Machine-learning estimates (not calculations)

| Formula | Symmetry | System | Method | Remark | Result |
|---|---|---|---|---|---|
| rhombohedral NI3 | #148 | (0001) facet, from the bulk band edges | ML-r2SCAN+rVV10 | - | IP 6.1 eV |
| trigonal Ba3ZrTi2O9 | #164 | - | ML-HSE | - | electronic part of the relative permittivity (εel) 5.0 |
| NaZr2NiPO8 | P1 | - | ML-r2SCAN+U | - | bulk modulus B 136 GPa |
| monoclinic In17GaAl18P36 | #6 | phosphorus monovacancy | ML-HSE | further charges may be stable | charge-state transition level (-/0) referenced to the VBM 1.6 eV |
| pentatitanium trisilicide/zinc oxide (000-1) stack | - | - | ML-r2SCAN with HSE06 band edges | this method failed a lab check | electron injection barrier 0.1 eV |
| tetragonal TbV4Ni4As5 | #136 | (101) facet | ML-GGA-PBEsol | - | work function 4.2 eV |
| triclinic BaCo2GeO6 | #2 | - | ML-HSE | - | estimated band gap Eg 3.8 eV |
| cubic Cu6TaNbSe8 | #216 | substitutional bromine on the selenium site | ML-HSE | further charges may be stable | charge-state transition level (0/+) referenced to the VBM 1.5 eV |